Calculated results with some random noise added

## monoclinic HfO2, F_{O}-N_{O}
approximate HSE results
transition level below conduction band (+3/0): 3.28 eV

## alpha-Al2O3, Mg_{Al}-Ti_{Al}
approximate HSE results
transition level below conduction band (-1/-2): 1.37 eV

## ZrSiO4 (I41/amd), La on Zr's site next to N on O's site
approximate HSE results
transition level below conduction band (+1/0): 4.93 eV